Surrogate-model predictions

monoclinic HfO2, Cr interstitial complexed with Mg at the Hf position; ML-predicted HSE06 (remark: shallow levels aren't counted); (−3/−2) defect level above the top of the valence band: 5.48 eV
Al5Y3O12 (space group Ia-3d, No. 230), C interstitial migration, garnet, -2 charge state; estimated HSE06; migration barrier: 1.42 eV
zinc-blende SiGe (space group F-43m, No. 216), H interstitial complexed with Sn at the Si position, ordered alloy phase; ML-predicted HSE06 (remark: shallow levels aren't counted); (−1/+1) defect level above the top of the valence band: 0.48 eV
molybdenite (MoS2) (space group P63/mmc, No. 194), W at the Mo position complexed with Hf at the Mo position; surrogate HSE06; pair binding energy (energy cost of separating the pair) for neutral pair from neutral constituents: -0.07 eV
wurtzite AlN, P at the Al position complexed with C at the Al position; ML-estimated HSE06 (remark: shallow levels aren't counted); (+1/+3) defect level above the top of the valence band: 2.81 eV
theta-Al2O3, P at the O position complexed with Ga at the Al position; surrogate HSE06; pair binding energy (energy cost of separating the pair) for neutral pair from neutral constituents: 0.25 eV
rutile SnO2, Ni at the Sn position complexed with Ge at the Sn position; surrogate HSE06; pair binding energy (energy cost of separating the pair) for Ge_Sn• + Ni_Sn× → (Ge_Sn-Ni_Sn)•: 0.37 eV
rhombohedral perovskite AlLaO3, Re at the La position complexed with In at the La position; surrogate HSE06; pair binding energy (energy cost of separating the pair) for neutral pair from neutral constituents: 0.14 eV
alpha-SnO, vacancy on the O sublattice complexed with Lu at the Sn position; ML-predicted HSE06; pair binding energy (energy cost of separating the pair) for Lu_Sn′ + V_O× → (Lu_Sn-V_O)′: 0 eV
ZrHfO4 (space group Pc, No. 7), Ta at the Zr position complexed with Sc at the Hf position, ordered alloy phase; surrogate HSE06; pair binding energy (energy cost of separating the pair) for Sc_Hf× + Ta_Zr• → (Sc_Hf-Ta_Zr)•: 0.08 eV
TiSi2 (space group Fddd, No. 70), O interstitial migration, C54; ML-r2SCAN; migration barrier: 1.15 eV
β-Si3N4, Te at the N position complexed with Fe at the Si position; ML-HSE06; pair binding energy (energy cost of separating the pair) for Fe_Si′′ + Te_N′ → (Fe_Si-Te_N)′′′: 0.34 eV
β-Ga2O3 (space group C2/m), Mo on Ga's site next to Sr on Ga's site; ML-predicted HSE06 (remark: shallow levels aren't counted); (0/+1) defect level above the top of the valence band: 2.42 eV
alpha-quartz GeO2 (space group P3121, No. 152), Sn at the Ge position complexed with Sc at the Ge position; estimated HSE06; pair binding energy (energy cost of separating the pair) for Sc_Ge• + Sn_Ge× → (Sc_Ge-Sn_Ge)•: 0.34 eV
zinc-blende GaAs (space group F-43m), interstitial Co next to interstitial N; estimated HSE06; pair binding energy (energy cost of separating the pair) for E_F = E_v + E_g/2: 0.93 eV
4H-SiC (space group P63mc), As on C's site next to Co on Si's site; ML-predicted HSE06 (remark: shallow levels aren't counted); (−1/0) defect level above the top of the valence band: 1.57 eV